Calculated results with some random noise added

Calculations on the aluminum–hydrogen complex (Al_Ti–H_i) in antiferrodistortive SrTiO3 with approximate HSE06 (remark: sensitive to the host's soft mode; the perfect host can distort, which the reference lacks) yield a complex binding energy for (Al_Ti–H_i)× from Al_Ti′ + H_i• (isolated defects minus complex) of 0.14 eV.
Calculations on Mg on Cu's site next to Na on Cu's site in Cu2O in Pn-3m with approximate HSE06 (remark: the host may rearrange around Mg_Cu–Na_Cu(-1); the host may rearrange around Mg_Cu(-1)) yield a complex binding energy for (Mg_Cu–Na_Cu)′ from Mg_Cu′ + Na_Cu× (isolated defects minus complex) of 0.81 eV.
Calculations on the germanium–vacancy complex (Ge_Zr–V_Zr) in baddeleyite (ZrO2) with approximate HSE06 (remark: Ge_Zr–v_Zr(-6) may not be converged; v_Zr can rearrange into a lower defect) yield a complex binding energy for n-type limit, EF = Ec (isolated defects minus complex) of -0.85 eV.
With approximate HSE06, we obtain for the sulfur–vacancy complex (S_Ge–V_Ge) in Ge a complex binding energy for (S_Ge–V_Ge)′ from S_Ge• + V_Ge′′ (isolated defects minus complex) of 2.17 eV.
Calculations on the nitrogen–vacancy complex (N_O–V_O) in MgO with approximate HSE06 yield a complex binding energy for EF = Ev + Eg/2 (isolated defects minus complex) of 0.53 eV.
With approximate HSE06, we obtain for the lanthanum–hydrogen complex (La_Zr–H_i) in ZrSiO4 in I41/amd, No. 141 a complex binding energy for neutral defects (isolated defects minus complex) of 5.5 eV.
With approximate HSE06, we obtain for the carbon–calcium complex (C_Al–Ca_Al) in alpha-Al2O3 in R-3c, No. 167 a complex binding energy for (C_Al–Ca_Al)′′ from C_Al′ + Ca_Al′ (isolated defects minus complex) of -0.1 eV.
With approximate HSE06, we obtain for the fluorine–nitrogen complex (F_O–N_i) in monoclinic HfO2 in P21/c, No. 14 (remark: F_O–N_i(-2) can rearrange into a lower defect; F_O–N_i can rearrange into a lower defect; N_i(-3) can rearrange into a lower defect; the host may rearrange around N_i(-3); N_i can rearrange into a lower defect) a complex binding energy for n-type limit, EF = Ec (isolated defects minus complex) of 1.32 eV.
Calculations on the carbon–copper complex (C_Si–Cu_i) in alpha-quartz SiO2 with approximate HSE06 (remark: C_Si–Cu_i(-2) can rearrange into a lower defect; the host may rearrange around C_Si–Cu_i(-2); some electrons of C_Si–Cu_i(-2) may be the host's own; C_Si–Cu_i can rearrange into a lower defect; the host may rearrange around Cu_i(-1)) yield a complex binding energy for (C_Si–Cu_i)′′ from C_Si× + Cu_i′ + e⁻ (isolated defects minus complex) of 2.27 eV.
With approximate HSE06, we obtain for S on O's site next to interstitial H in beta-Ga2O3 in C2/m (remark: S_O–H_i(+5) may not be converged; the host may rearrange around S_O–H_i(+5); S_O(+4) may not be converged; the host may rearrange around S_O(+4)) a complex binding energy for (S_O–H_i)••••• from S_O•••• + H_i• (isolated defects minus complex) of -1.05 eV.
With approximate HSE06, we obtain for the fluorine–molybdenum complex (F_O–Mo_In) in bixbyite In2O3 in Ia-3, No. 206 a complex binding energy for EF = Ev + Eg/2 (isolated defects minus complex) of -1.18 eV.
Calculations on the germanium–magnesium complex (Ge_Si–Mg_Si) in β-Si3N4 with approximate HSE06 (remark: the host may rearrange around Ge_Si–Mg_Si(+1)) yield a complex binding energy for p-type limit, EF = Ev (isolated defects minus complex) of 0.22 eV.
With approximate HSE06, we obtain for Ga on Sb's site next to a vacancy of Sb in zinc-blende GaSb in F-43m (remark: Ga_Sb–v_Sb(-3) can rearrange into a lower defect; the host may rearrange around Ga_Sb–v_Sb(-3); Ga_Sb–v_Sb can rearrange into a lower defect; v_Sb(-1) can rearrange into a lower defect; v_Sb can rearrange into a lower defect) a complex binding energy for (Ga_Sb–V_Sb)′′′ from Ga_Sb′′ + V_Sb′ (isolated defects minus complex) of 0.11 eV.
Calculations on the magnesium–vacancy complex (Mg_Zn–V_Ga) in InGaZnO4 in P2/m, No. 10 (ordered alloy structure) with approximate HSE06 (remark: the host may rearrange around Mg_Zn–v_Ga(0); the host may rearrange around v_Ga(0); v_Ga can rearrange into a lower defect) yield a complex binding energy for (Mg_Zn–V_Ga)× from Mg_Zn× + V_Ga× (isolated defects minus complex) of 0.16 eV.
With approximate HSE06, we obtain for the carbon–vacancy complex (C_N–V_O) in sinoite (Si2N2O) a complex binding energy for p-type limit, EF = Ev (isolated defects minus complex) of 0.32 eV.
Calculations on the oxygen–oxygen complex (O_i–O_i) in 4H-SiC in P63mc, No. 186 with approximate HSE06 yield a complex binding energy for (O_i–O_i)′′ from O_i′′ + O_i× (isolated defects minus complex) of 1.31 eV.
Calculations on the magnesium–silicon complex (Mg_B–Si_B) in cubic BN with approximate HSE06 yield a complex binding energy for neutral defects (isolated defects minus complex) of 6.33 eV.
Calculations on the tungsten–yttrium complex (W_Hf–Y_Zr) in HfZrO4 in Pc, No. 7 (ordered alloy structure) with approximate HSE06 yield a complex binding energy for (W_Hf–Y_Zr)• from W_Hf•• + Y_Zr′ (isolated defects minus complex) of 0.37 eV.
With approximate HSE06, we obtain for a vacancy of O next to a vacancy of Ti in rutile TiO2 in P42/mnm (remark: sensitive to the host's soft mode; the host may rearrange around v_O–v_Ti(+2); a lower state of v_O–v_Ti(+2) may be missing; the host may rearrange around v_Ti(0)) a complex binding energy for (V_O–V_Ti)•• from V_O•• + V_Ti× (isolated defects minus complex) of -0.16 eV.
Calculations on the beryllium–germanium complex (Be_C–Ge_C) in diamond (C) with approximate HSE06 yield a complex binding energy for n-type limit, EF = Ec (isolated defects minus complex) of -1.24 eV.
Calculations on the carbon–hydrogen complex (C_i–H_i) in Si with approximate HSE06 yield a complex binding energy for (C_i–H_i)• from C_i× + H_i• (isolated defects minus complex) of 2.49 eV.
Calculations on Al on Ga's site next to Sc on Ga's site in wurtzite GaN in P63mc with approximate HSE06 yield a complex binding energy for EF = Ev + Eg/2 (isolated defects minus complex) of 0.12 eV.
Calculations on the copper–silicon complex (Cu_Ga–Si_As) in GaAs with approximate HSE06 (remark: Cu_Ga–Si_As can rearrange into a lower defect) yield a complex binding energy for neutral defects (isolated defects minus complex) of 0.74 eV.
Calculations on the arsenic–vacancy complex (As_Si–V_Ge) in zinc-blende SiGe in F-43m, No. 216 (ordered alloy structure) with approximate HSE06 (remark: As_Si–v_Ge(0) can rearrange into a lower defect; v_Ge(-1) can rearrange into a lower defect) yield a complex binding energy for (As_Si–V_Ge)× from As_Si• + V_Ge′ (isolated defects minus complex) of 1.3 eV.